Predictions of a model fitted to DFT for materials that may not exist (not first-principles results).

Task: estimate the ML-r2SCAN+rVV10 result for amorphous 51SiO2–18.3B2O3–12.4Al2O3–18.3TeO2 (mol%) (remark: a learned potential made the glass).
Answer: Young's modulus of elasticity 51.0 GPa